Please note that all values here are machine-learned estimates of the indicated method's results, not actual calculations or measurements. Some random noise has been added.

Method: estimated r2SCAN+rVV10; property: work of separation; structure: Rh(111) in contact with Ni2B(101) across an interface containing Zr at 1/4 monolayer coverage (remark: this method has passed no lab check, and failed one on pairs that react); value: about 4.00 J/m².
Entry for Sb_O–Cu_Ti in anatase TiO2: estimated HSE06 Eb for neutral defects (energy cost of separating the pair) = 4.85 eV.
Here the E$_{b}$ (positive if bound) for neutral defects for a vacancy of Ge next to W on Ge's site in diamond-cubic Ge (Fd-3m) is given by estimated HSE06 as 2.0 eV.
The entry for one Pt atom in an interstitial position located at the SiGe(110)/TiAl (L10) boundary (remark: an idealized interface) records the estimated r2SCAN solute segregation energy (energy with the dopant at its preferred interface site less that with it in the semiconductor) as -2.11 eV.
Note that the estimated r2SCAN interfacial segregation energy (energy at the preferred interface site, taking the semiconductor interior as zero) for V2H on Si(001) with the Hf interstitial at the interface (remark: an idealized interface) is about -3.2 eV.
Density functional theory with estimated HSE06 puts the binding energy of the complex for neutral defects (positive = bound) for nitrogen at a substitutional site paired with interstitial vanadium in diamond cubic elemental silicon at about 2.31 eV.
For La on C's site next to interstitial Na in C (Fd-3m), the complex binding energy for neutral pair from neutral constituents (energy cost of separating the pair) at the estimated HSE06 level of theory is 4.7 eV.
The short answer is that the estimated r2SCAN segregation energy (best interface site versus semiconductor bulk, negative values favour pile-up) for the Cd/Si(110) interface with Ni at an interstitial site (remark: an idealized interface) is -0.21 eV.
For the Hf(i)-Pt(i) complex in zinc-blende GaP (F-43m, No. 216), we find the estimated HSE06 binding energy (positive if they attract) (between neutral defects) to be 1.0 eV.
Estimated r2SCAN puts the relaxed work of separation (cost per unit area of detaching the film, with the impurity on the more favourable face) for the TiAl(101)/Ti2N(101) interface after the addition of 8.8 atoms/nm² of Cr (remark: not checked against measurements) at about 4.1 J/m².
Checked the estimated r2SCAN segregation energy (negative when the best interface site is more stable than a site inside the semiconductor) for B on a host lattice site sitting between the Ta film and the Si(110) surface (remark: an idealized interface) and got -0.30 eV.
Using estimated r2SCAN+rVV10, we find that the interfacial work of separation (both surfaces relaxed, impurity retained by the one that binds it more strongly) for a film of NiAl(110) on WB(112) with 12.1 atoms/nm² of B at the interface (remark: this method has passed no lab check, and failed one on pairs that react) is about 2.80 J/m².
The estimated r2SCAN functional places the best-site segregation energy for interstitial W at the interface that Si(110) forms with V3Si (remark: an idealized interface) at about -2.51 eV.
If estimated HSE06 is used for an extra Zn atom between lattice sites attached to a vacancy whose nearest neighbours include two P in Si (remark: all defects neutral), the resulting interstitial-to-cluster binding energy is 5.1 eV.
Checked the estimated HSE06 E_b (> 0 is attractive) for neutral defects for a Ti–Sb defect pair (Ti_Si–Sb_C) in 4H-SiC (P6_3mc, #186) and got about 0.4 eV.
Result for Pd2Ge on Ge(111) with As at a site normally held by Ge at the interface (remark: an idealized interface), estimated r2SCAN level, solute segregation energy (energy with the dopant at its preferred interface site less that with it in the semiconductor): -1.3 eV.
